Source of all values: a machine-learned model estimating the named method's output, not calculations or measurements. Some random noise has been added.

Question: For the Re(0001)/TiO2(101) (rutile structure) junction incorporating B impurities at 1.3e15 cm⁻² (remark: this method failed a lab check: a work of adhesion's change between two substrates), what is the work of separation (relaxed separated slabs minus the joined interface, per unit area, with the impurity on its preferred side) in ML-r2SCAN+rVV10? Answer: 1.7 J/m2.
In this work, the pairwise binding energy for a pair of adjacent defects in germanium comprising one Co atom in an interstitial position and Re occupying one Ge site (remark: all defects neutral) at the ML-HSE06 level is about 1.46 eV.
In ML-r2SCAN, the segregation energy per atom (most stable interface position minus a position inside the semiconductor) associated with a single Nb interstitial at the boundary between Si(110) and a film of PtSn (remark: an idealized interface) is -2.1 eV.
As for the 1NN complex of a single Pd interstitial with the Cl_N substitutional defect in AlN, the association energy (energy released on pairing, with all species neutral) with ML-HSE06 comes out at 1.0 eV.
For substitutional N at the LaGe/Ge(001) interface (remark: an idealized interface), we find the ML-r2SCAN dopant segregation energy (best interface site relative to the semiconductor interior, negative if the interface is preferred) to be -2.81 eV.
With exchange and correlation described by ML-HSE06, the cumulative binding energy for a cluster of one Sn and three Bi substituted next to a vacancy in germanium (remark: all defects neutral) is about 5.2 eV.
Within ML-r2SCAN+rVV10, the interfacial work of separation for V(110) deposited over 0.27 ML of N on fluorite-type PbF2(111) (remark: this method failed a lab check: a work of adhesion's change between two substrates) comes to 1.3 J/m².
For the best-site segregation energy (interface minus semiconductor interior) for an interstitial Zn atom at the boundary between Si(001) and a film of NbS (remark: an idealized interface), the ML-r2SCAN value is -1.8 eV.
Based on ML-HSE06, the trap binding energy (last interstitial only, all species neutral, positive if trapped) for the BeV complex in germanium with interstitial Zr attached is estimated at 3.3 eV.
Going by ML-r2SCAN+rVV10, the relaxed work of separation for Mo(110) on C-ended ζ-Fe2N-type W2C(110) with 1.1e15 atoms/cm² of C trapped beneath the film (remark: this method has passed no lab check, and failed one on pairs that react) should be 3.1 J/m².
At the ML-HSE06 level, the defect-pair binding energy (all species neutral, positive for attraction) for the first-neighbour pair formed by O at an interstitial site and Sb on the Ge sublattice in Ge is 0.32 eV.
Property: relaxed adhesion energy (work per area to split the interface, minimized over which surface keeps the impurity); system: NiAl(110) on Sc-ended ScB2(11-21) (aluminium diboride structure) with 7.2 atoms of Cl per square nanometre trapped beneath the film (remark: this method has passed no lab check, and failed one on pairs that react); ML-r2SCAN+rVV10 value: 0.5 J/m2.
In ML-HSE06, the binding energy (separated minus paired, all defects neutral) associated with the nearest-neighbour pair of substitutional Ge and Ti at a site normally held by Si in silicon is about 0.6 eV.
Turning to Si (Fd-3m) containing an interstitial W atom and Te substituting for Si as nearest neighbours, the ML-HSE06 binding energy (neutral pair relative to its separate neutral parts, positive if bound) amounts to 0.06 eV.
ML-r2SCAN+rVV10 | Ag(111) bonded to HfSi(111) (FeB structure) with an amount of C equivalent to 1/2 ML in between (remark: this method has passed no lab check, and failed one on pairs that react) | work of separation (relaxed separated slabs minus the joined interface, per unit area, with the impurity on its preferred side) | 1.8 J/m2
This section concerns the amorphous Ta0.8Zr0.2O2.4/SiGe3(001) interface with a substitutional B atom (remark: an idealized interface; a learned potential made the glass), whose interface segregation energy in ML-r2SCAN is about -0.66 eV.
The predicted binding energy (energy released when two neutral defects form a neutral pair) for As substituting for N directly beside the O-on-N substitution in bulk hexagonal BN, using ML-HSE06, is about 0.8 eV.
